Estimates for ideal, clean interfaces

Calculations on C2/m Nb6C5(021) on Fm-3m NaCl(100) with surrogate r²SCAN+rVV10 (remark: this method failed a lab check: work of separation) yield a work of separation per unit area of 0.7 J m-2. With surrogate r²SCAN+rVV10, we obtain for a film of D03 Fe3Si(100) on hexagonal PtSn(10-11) a work of separation per unit area of 3.6 J m-2. Calculations on Sn(100)/CaTiO3(001) with surrogate r²SCAN+rVV10 (remark: this method failed a lab check: a work of adhesion's change between two substrates) yield an interface separation energy of 0.5 J m-2. With surrogate r²SCAN+rVV10, we obtain for a film of cubic Yb(110) on hexagonal CrSb(0001) a work of separation per unit area of 1.9 J m-2. With surrogate r²SCAN+rVV10, we obtain for a film of orthorhombic NiGe(101) on hexagonal Sc5Si3(0001) a work of separation per unit area of 3 J m-2. Calculations on Pm-3m HfRu(110) on Pm-3m RbCaF3(110) with surrogate r²SCAN+rVV10 (remark: this method failed a lab check: work of separation) yield a work of separation per unit area of 1 J m-2. Calculations on a film of body-centered cubic W(110) on orthorhombic Zr3AlN(021) with surrogate r²SCAN+rVV10 yield a work of separation per unit area of 4.9 J m-2. With surrogate r²SCAN+rVV10, we obtain for a film of monoclinic As2Te3(001) on orthorhombic Sb2Se3(100) a work of separation per unit area of 0.2 J m-2.